Surrogate-model predictions

[estimated HSE06] 2H-MoS2 (P63/mmc), Fe on Mo's site next to interstitial H: complex binding energy for total charge -1 = 0.02 eV
[ML-HSE06] wurtzite GaN (P63mc), indium on the gallium site next to a C_i interstitial (remark: shallow levels aren't counted): transition level for 0/-1 relative to the VBM = 2.95 eV
[estimated HSE06] diamond (C), one Co atom in an interstitial position paired with the N_C substitutional defect at nearest-neighbour distance (remark: shallow levels aren't counted): ε(0/-1) above the valence band maximum = 5.11 eV
[ML-HSE06] rutile GeO2 (P42/mnm), missing O atom beside a C atom occupying an O site (remark: shallow levels aren't counted): ε(+2/+1) − E_V = 1.58 eV
[surrogate HSE06] InGaZnO4 (P2/m), Re on Ga's site next to Sn on Zn's site, an ordered alloy: neutral binding energy = 0.2 eV
[surrogate HSE06] alpha-quartz SiO2 (P3221), nearest-neighbor pair of interstitial O and an extra, interstitial Cu atom: complex binding energy with E_F at the valence band's top = -0.6 eV
[ML-predicted HSE06] tungstenite (WS2) (P63/mmc), Sc_W-V_S pair: association energy for Sc_W(-1) + v_S(0) → Sc_W–v_S(-1) = 0.4 eV
[ML-HSE06] monoclinic ZrO2, nearest-neighbor pair of interstitial O and Mo replacing a Zr atom (remark: shallow levels aren't counted): ε(-1/-2) referenced to the valence band edge = 3.85 eV